Estimates, from a fitted model

For each compound: ML-estimated θ_D [K]; ML-estimated formation enthalpy [eV/atom]; ML-estimated thermal conductivity k [W/(m K)]; ML-estimated bulk modulus [GPa]; ML-estimated Young modulus [GPa]
SrCuAs<sub>2</sub>: 265 -0.70 10.0 61 80
I-42d MgScPd2Bi2: 214 -0.69 1.77 86 90
Sc<sub>2</sub>CoS<sub>4</sub>: 373 -1.68 3.16 84 90
LaPtB: 238 -0.80 11.2 128 110
LaGeCr: 240 -0.57 3.08 63 80
ScCoIn<sub>5</sub>: 256 -0.30 47.2 81 100
LaIn<sub>12</sub>Os<sub>4</sub>: 237 -0.15 6.2 94 130
Sr<sub>2</sub>Sb<sub>2</sub>Pt<sub>2</sub>OF<sub>2</sub>: 196 -2.07 1.96 78 77